Predictions of a model fitted to DFT (not first-principles results).

compound & symmetry & system & functional & remark & result \\
\hline
amorphous Bi19.2Ga11.2In9.6O60 & - & - & ML-r2SCAN & a learned potential made the glass & low-frequency dielectric constant 19.8 \\
MgTm2S4 & Pnma, #62 & - & ML-r2SCAN & without LO-TO splitting & highest phonon wavenumber at q = 0 (without LO–TO splitting) 397 cm^-1 \\
ZrGa on Ga2AsSb(110) & - & - & ML-r²SCAN with HSE06 band edges & this method failed a lab check & Schottky barrier Φn 0.04 eV \\
ZnCrTi & Amm2, #38 & (100)-oriented surface & an ML model of the study of adsorption in HSE06+D4 (starting from r²SCAN's structures) & - & ΔE_H* (HSE06+D4) -1.00 eV \\
Sr4Zr2PoTe2N6 & P-3m1 & - & ML-r2SCAN & - & incompressibility 75 GPa \\
Ra3V2S7 & P63 & - & ML-r²SCAN+rVV10 & - & mh* 3.4 m_0 \\
TaSi2/AlGaN2 (0001) interface & - & - & ML-r²SCAN with HSE06 band edges & this method failed a lab check & Schottky barrier Φn 1.55 eV \\
Mo(110) on MoB2(01−12) (rhombohedral MoB2 structure) & - & - & ML-r²SCAN+rVV10 & this method failed a lab check & work of separation W_sep 4.48 J/m² \\
Au3V & Pm-3m, #221 & (110)-oriented surface & ML-RPBE & - & ΔE_S (RPBE) -1.16 eV \\
SnEu2I6 & R-3m, #166 & - & ML-r²SCAN+rVV10 & - & effective mass of electrons 0.55 m_0 \\
amorphous Si34.2Mg3.4O43.7N18.7 & - & - & ML-r²SCAN with HSE06's shift & a learned potential made the glass; this method failed a lab check & estimated Tauc gap 5.53 eV \\
amorphous S oxynitride with 27% N & - & - & ML-HSE06 & a learned potential made the glass & estimated energy gap including band tails 4.09 eV \\
Zr16V18In3C19F18 & R-3m & - & ML-r2SCAN & - & G 64 GPa \\
SrNaAs & P4/nmm, #129 & (201)-oriented surface & ML-r²SCAN+rVV10 & - & surface energy γ 0.67 J/m² \\
GaAl2Te3 & C2/m & Sb on Te's site & an ML model of the study of a defect (r²SCAN+rVV10, against HSE06's band edges) & further charges may be stable & defect formation energy at mid-gap under the most favorable growth conditions 0.47 eV \\
Fddd Ag2SO4(111) on Fd-3m Ge(100) & - & - & ML-r²SCAN+rVV10 & this method failed a lab check & work of separation W_sep 1.18 J/m² \\
HgNH2Br & Pmma, #51 & - & ML-HSE06 & - & estimated band-gap energy 3.40 eV \\
CaMn2O8 & P-3 & - & ML-r²SCAN+rVV10 & - & incompressibility 20.9 GPa \\
CrP2/BP (110) interface & - & - & ML-r2SCAN & - & interface energy E_int 2.09 J/m² \\
Sn3AcCa3 & P213, #198 & - & ML-r²SCAN+rVV10 & - & G 23.1 GPa \\
PdGe on AlN(000-1) & - & - & ML-r2SCAN & - & interface energy E_int 2.03 J/m² \\
MgP4Te & Pmn21, #31 & - & ML-r²SCAN+rVV10 & - & effective mass of electrons 0.44 m_0 \\
amorphous titanium-silicon-selenium (28 at.% Ti, 51 at.% Si and 21 at.% Se) & - & - & ML-r²SCAN+rVV10 & a learned potential made the glass & Young's modulus 89 GPa \\
Sc6SbS4 & Cmcm, #63 & interstitial S diffusion, path: the easiest & ML-r²SCAN on a learned potential's paths & - & diffusion barrier 1.31 eV \\